Surrogate-model predictions

ML-predicted r2SCAN+rVV10 predicts that LiBr (100)/CaCl2 (110) has a W_sep of 0.36 J m⁻².
ML-predicted r2SCAN+rVV10 gives FeAl6 (100)/InGaSb2 (112) [zincblende (110)] (remark: this method failed a lab check: work of separation) a W_sep of 1.24 J m⁻².
ML-predicted r2SCAN+rVV10 gives HoRh (111)/RuGa2 (010) (remark: this method failed a lab check: work of separation) a W_sep of 3.62 J m⁻².
ML-predicted r2SCAN+rVV10 predicts that Ti3AlN (100)/Ge (110) (remark: this method failed a lab check: work of separation) has a W_sep of 2.47 J m⁻².